Calculated results with some random noise added

Formula  Symmetry  Case  Theory  Remark  Result
ZrO2  P21/c  Na migration by the interstitial mechanism, monoclinic, charge +1  approximate r2SCAN  -  E_mig within the (-1 0 2) plane 2.37 eV
GaN (gallium(III) nitride)  -  calcium replacing gallium neighboring interstitial fluorine (Ca_Ga–F_i)  approximate HSE06  Ca_Ga–F_i can rearrange into a lower defect  (-2/-1) double acceptor level above the valence band 1.84 eV
HfO2  Pca21  N on O's site next to Ti on Hf's site  approximate HSE06  the host may rearrange around N_O–Ti_Hf(+5); the host may rearrange around N_O(+5); N_O(+5) may not be converged  binding energy of the complex (N_O^{+5} + Ti_Hf^{0} ⇌ (N_O-Ti_Hf)^{+5}, positive = bound) 1.78 eV
ZnTe  F-43m  Cl on Te's site next to P on Te's site  approximate HSE06  the host may rearrange around Cl_Te–P_Te(-2); the host may rearrange around Cl_Te(-1)  binding energy of the complex (Cl_Te^{-1} + P_Te^{-1} ⇌ (Cl_Te-P_Te)^{-2}, positive = bound) -0.19 eV
sinoite (disilicon dinitride oxide)  -  oxygen divacancy (V_O–V_O)  approximate HSE06  -  (-2/-1) double acceptor level below the conduction band 1.15 eV
InP  F-43m  Mg migration by the interstitial mechanism, zinc-blende, charge +2  approximate r2SCAN  -  3D migration barrier 1.06 eV
AlAs (aluminum arsenide)  -  Ru_i migration, q=0, unpaired electrons: 2  approximate r2SCAN  -  3D migration barrier 1.37 eV
AlN (aluminum nitride)  -  boron replacing aluminum neighboring sulfur replacing nitrogen (B_Al–S_N)  approximate HSE06  -  binding energy of the complex (B_Al^{0} + S_N^{+1} ⇌ (B_Al-S_N)^{+1}, positive = bound) 1.37 eV
α-quartz silicon dioxide  P3221  P_i migration, q=+1  approximate HSE06  The lowest form's or the saddle's largest moves, in the smaller cell and then in HSE06, add up to over 0.8 Å, so HSE06's value is less sure  E_mig along [0 0 1] 0.93 eV
molybdenite (molybdenum disulphide)  P63/mmc  sulfur divacancy (V_S–V_S)  approximate HSE06  v_S–v_S(-3) has its parts in two layers  binding energy of the complex (V_S^{-2} + V_S^{-1} ⇌ (V_S-V_S)^{-3}, positive = bound) 0.35 eV
3C-silicon carbide  F-43m  boron replacing silicon neighboring a carbon vacancy (B_Si–V_C)  approximate HSE06  -  binding energy of the complex (neutral pair from neutral constituents, positive = bound) 3.04 eV
Si (silicon)  -  substitutional arsenic neighboring interstitial fluorine (As_Si–F_i)  approximate HSE06  -  binding energy of the complex (neutral pair from neutral constituents, positive = bound) 0.85 eV
α-Al2O3  R-3c  C on Al's site next to Zr on Al's site  approximate HSE06  C_Al–Zr_Al(-2) has rearranged away from the named sites; the host may rearrange around C_Al–Zr_Al(-2); C_Al–Zr_Al(-3) has rearranged away from the named sites; the host may rearrange around C_Al–Zr_Al(-3)  (-3/-2) triple acceptor level above the valence band 5.38 eV
h-boron nitride  -  beryllium replacing boron neighboring beryllium replacing boron (Be_B–Be_B)  approximate HSE06  -  (0/+1) donor level above the valence band -0.13 eV
zircon (ZrSiO4)  -  nitrogen replacing oxygen neighboring phosphorus replacing silicon (N_O–P_Si)  approximate HSE06  the host may rearrange around N_O–P_Si(+3)  binding energy of the complex (N_O^{+2} + P_Si^{+1} ⇌ (N_O-P_Si)^{+3}, positive = bound) -0.93 eV
beta-gallium(III) oxide  -  carbon replacing oxygen neighboring zirconium replacing gallium (C_O–Zr_Ga)  approximate HSE06  C_O–Zr_Ga(+4) has rearranged away from the named sites; C_O–Zr_Ga(+4) may not be converged  binding energy of the complex (C_O^{+3} + Zr_Ga^{+1} ⇌ (C_O-Zr_Ga)^{+4}, positive = bound) -1.39 eV